Properties predicted by machine learning for possibly hypothetical materials (not first-principles results).

formula & symmetry & theory & vibrational Helmholtz free energy at 200 K [meV per atom] \\
\hline
BeCdSnSe4 & I-4 & ML-r2SCAN+rVV10 & 6.0 \\